These calculated values have been blurred a little, so none is exact

[approximate HSE06] monoclinic ZrO2 [P21/c], vacant O site beside an O vacancy: stabilization energy of the pair in v_O(0) + v_O(+1) → v_O–v_O(+1) = 0.64 eV
[approximate HSE06] β-Si3N4, Mg at a site normally held by Si and the C-on-N substitution side by side (remark: C_N–Mg_Si(+3) can rearrange into a lower defect; C_N–Mg_Si can rearrange into a lower defect): energy gain upon C_N(+1) + Mg_Si(0) + 2 h⁺ → C_N–Mg_Si(+3) = 1.51 eV
[approximate HSE06] 2H-AlN, C_N substitution paired with C substituting for N: transition level for +2/0 relative to the VBM = 1.58 eV
[approximate HSE06] rhombohedral LaAlO3 [R-3c], N on O's site next to a vacancy of La: ε(+3/+2) above the valence band maximum = 0.12 eV
[approximate HSE06] zinc-blende CdTe, silver in place of one cadmium atom next to a phosphorus atom occupying a tellurium site: charge-conserving binding energy for Ag_Cd(-1) + P_Te(-1) → Ag_Cd–P_Te(-2) = -0.51 eV
[approximate HSE06] monoclinic HfO2, extra N atom between lattice sites and an interstitial N atom on neighbouring sites (remark: N_i–N_i(-6) can rearrange into a lower defect; N_i–N_i(-6) is lower with its parts further apart; the host may rearrange around N_i–N_i(-6); N_i–N_i(-6) may not be converged; N_i(-3) can rearrange into a lower defect; the host may rearrange around N_i(-3); N_i can rearrange into a lower defect): Fermi-level-dependent binding energy at the conduction band's bottom = -1.34 eV
[approximate HSE06] diamond cubic Si [Fd-3m], In replacing a Si atom next to a Fe atom at an interstitial site: binding energy (positive if they attract) (Fermi level at the valence band's top) = 0.72 eV
[approximate HSE06] bixbyite In2O3 [Ia-3], Hf_In substitutional defect with a single O vacancy as its nearest neighbour: transition level above valence band (+3/+2) = 2 eV
[approximate HSE06] rutile SnO2, In_Sn substitution: ε(0/-1) above the valence band maximum = 0.96 eV
[approximate HSE06] Hf0.5Zr0.5O2 in hafnia's polar orthorhombic form, with Hf and Zr in alternate (001) planes, La occupying one Hf site next to La at a site normally held by Hf (remark: the host may rearrange around La_Hf–La_Hf(0); La_Hf–La_Hf can rearrange into a lower defect): binding energy for La_Hf(0) + La_Hf(0) → La_Hf–La_Hf(0) = 0.47 eV
[approximate r2SCAN] rhombohedral YOF, Ga_Y + V_Y complex [-3]: migration barrier (within the (0 0 1) plane) = 2.89 eV
[approximate HSE06] rock-salt MgO, B_Mg-Na_Mg complex: transition level above valence band (+1/0) = 0.57 eV
[approximate DFT-r2SCAN] wurtzite beryllia, interstitial vanadium diffusion, doubly positive, unpaired electrons: 3: migration barrier in the (0 0 1) plane = 1.4 eV
[approximate HSE06] cubic BN, O replacing a N atom paired with the N vacancy (remark: O_N–v_N can rearrange into a lower defect; v_N can rearrange into a lower defect): pair binding energy (O_N(+1) + v_N(+1) → O_N–v_N(+2)) = -0.52 eV
[approximate HSE06] wurtzite GaN [P63mc], nearest-neighbour configuration of Mg at a site normally held by Ga and substitutional Mn on the Ga site: binding energy (positive if they attract) (between neutral defects) = 1.45 eV
[approximate HSE06] wurtzite ZnO, extra H atom between lattice sites immediately neighbouring one H atom in an interstitial position: binding energy at E_F = the valence band's top = -0.71 eV
[approximate HSE06] zinc-blende SiGe, P_Ge-P_Ge complex, an ordered alloy (remark: P_Ge–P_Ge(0) can rearrange into a lower defect; P_Ge–P_Ge can rearrange into a lower defect): binding energy, neutral complex from neutral partners = 0.19 eV
[approximate r2SCAN] β-Ga2O3, -4 state of Ca substituting Ga and migrating via a Ga vacancy (remark: The guest and the vacancy have formal charges of one sign, so they may repel, and be kept together only by the definition; In r2SCAN a form with the empty site further from the guest, or the host further rearranged, lies up to 0.5 eV below the lowest compact form; The r2SCAN search in 90 sites also met a path whose top is at only about 1.8 eV): rate-limiting migration barrier (along [0 1 0]) = 2.02 eV
[approximate HSE06] HfSiO4 [I41/amd], La_Hf substitution next to a Si_Hf substitution (remark: the host may rearrange around Si_Hf(+2)): energy gain upon La_Hf(0) + Si_Hf(+2) → La_Hf–Si_Hf(+2) = 1.08 eV
[approximate HSE06] zinc-blende ZnSe, In_Zn + V_Zn complex with charge -1: migration enthalpy (in all three dimensions) = 1.24 eV
[approximate HSE06] rutile GeO2 [P42/mnm], gallium atom occupying a germanium site paired with a vacant oxygen site: charge transition level (+1/-1) below the conduction band minimum = 0.52 eV
[approximate HSE06] alpha-quartz SiO2 [P3221], C_Si substitutional defect immediately neighbouring the N-on-O substitution: binding energy of the 0 complex = 0.77 eV
[approximate r2SCAN] Nb [Im-3m], vacancy-mediated manganese diffusion, bcc, on Nb's site, paired with a vacancy of Nb: migration enthalpy (in all three dimensions) = 1.02 eV
[approximate HSE06] 4H-SiC [P63mc], 1NN complex of substitutional P on the Si site with P substituting for C: complex binding energy with E_F at mid-gap = -0.14 eV
[approximate HSE06] alpha-Al2O3, substitutional Mg on the Al site in the first coordination shell of a vacant Al site (remark: Mg_Al–v_Al(+2) can rearrange into a lower defect; the host may rearrange around Mg_Al–v_Al(+2); Mg_Al–v_Al can rearrange into a lower defect; v_Al(+2) can rearrange into a lower defect; the host may rearrange around v_Al(+2); v_Al can rearrange into a lower defect): defect-pair binding energy for Mg_Al(0) + v_Al(+2) → Mg_Al–v_Al(+2) = 0.94 eV
[approximate r2SCAN] anatase TiO2, Br interstitial, q = -1: migration enthalpy (within the (0 0 1) plane) = 0.65 eV
[approximate r2SCAN] Cu2O [Pn-3m], Ru(i)(+1), cuprite, unpaired electrons: 3 (remark: The search reached its limit of time before it had tried every likely hop, so a lower path is likelier than usual; The lowest form's or the saddle's largest moves, in the smaller cell and then in HSE06, add up to over 0.8 Å, so HSE06's value is less sure): activation energy for migration (in all three dimensions) = 0.85 eV
[approximate HSE06] tetragonal SrTiO3 [I4/mcm], nearest-neighbor pair of a vacant Ti site and a Nb_Ti substitution (remark: sensitive to the host's soft mode; the perfect host can distort, which the reference lacks; the host may rearrange around Nb_Ti–v_Ti(+1); Nb_Ti–v_Ti can rearrange into a lower defect): transition level below conduction band (+1/-3) = 2.59 eV
[approximate HSE06] zinc-blende GaAs, Si on Ga's site next to Si on Ga's site (remark: at or just beyond a band edge in HSE06): thermodynamic +2/+1 level above the valence band = 1.74 eV
[approximate HSE06] sinoite (Si2N2O), vacancy on the N sublattice immediately neighbouring one F atom in place of a host O atom (remark: F_O–v_N(0) can rearrange into a lower defect; F_O–v_N can rearrange into a lower defect): +2/0 level relative to the VBM = 1.65 eV
[approximate r2SCAN] germanium, vacancy-assisted P on Ge sites (with V_Ge) [-2], unpaired electrons: 1 (remark: At the lowest form or the saddle a carrier is only weakly bound, and spreads over much of the supercell): migration barrier (in all three dimensions) = 1.08 eV
[approximate HSE06] molybdenite (MoS2) [P63/mmc], complex of the P_S substitutional defect and a vacancy on the Mo sublattice at nearest-neighbour separation (remark: P_S–v_Mo(0) can rearrange into a lower defect; P_S–v_Mo(-1) can rearrange into a lower defect; P_S–v_Mo can rearrange into a lower defect): ε(0/-1) − E_V = 0.59 eV